Surrogate-model predictions

surrogate r2SCAN run on Al2O3, As atom at an interstitial site in charge state +1, corundum finished: kinetic barrier to long-range diffusion = 2.15 eV